Machine-learning estimates for real and hypothetical materials (not simulated directly).

ML-DFT-r2SCAN run on Cr on GaSb(001) finished: interface energy E_int = 1.61 J/m2
ML-DFT-r2SCAN run on TbCoGe in Pnma finished: Drude plasma energy ħΩ_p = 1.68 eV